ML estimates for materials that may not exist (not first-principles results).

We ran ML-r²SCAN on Al1 Ge6 P9 Zn2 (Pnma) and found that its formation energy is -0.19 eV per atom.
We ran ML-r²SCAN on Zr2AsN (P63/mmc) and found that its formation energy is -1.58 eV per atom.
We ran ML-r²SCAN on Sr23ZnSi8O40 (P2) and found that its formation energy is -3.19 eV per atom.
We ran ML-r2SCAN+U on RaSrCrAmO6 (Cm) and found that its formation energy is -2.84 eV per atom.